Learned estimates of DFT results for known or invented materials (not simulated directly).

Calculations on P2 Ru3 V1 (P3m1) with ML-r2SCAN yield a plasma energy ħω_p of 2.29 eV.

With ML-HSE06, we obtain for a (0001) slab of Ni3 O5 Ti1 (P-3) (from the bulk band edges) an E_vac − E_VBM of 5.83 eV.